Estimated by a model fitted to DFT

{"compound": "HfZrO4", "space_group": "Pc", "system": "Ag on Hf's site next to interstitial Zr, an ordered alloy", "method": "ML-HSE06", "remark": "shallow levels aren't counted", "ε(+2/+1) above the valence band maximum [eV]": 0.9}
{"compound": "bixbyite In2O3", "system": "C on In's site next to Mo on In's site", "method": "estimated HSE06", "remark": "shallow levels aren't counted", "location of ε(+4/+3) above the valence band edge [eV]": 1.49}